Estimated by a model fitted to DFT

Task: estimate the ML-predicted HSE06 result for a complex of interstitial chlorine and interstitial chromium in Si-I (remark: shallow levels aren't counted).
Answer: ε(+/0) − Ev 0.99 eV

Task: estimate the surrogate HSE06 result for a complex of an yttrium substitutional on aluminum and a zirconium substitutional on aluminum in α-Al₂O₃ in R-3c, No. 167 (remark: shallow levels aren't counted).
Answer: ε(+/0) − Ev 5.96 eV

Task: estimate the estimated HSE06 result for a complex of a tellurium substitutional on silicon and a vanadium substitutional on silicon in 4H-SiC (remark: shallow levels aren't counted).
Answer: acceptor ionization energy (0/-) 2.73 eV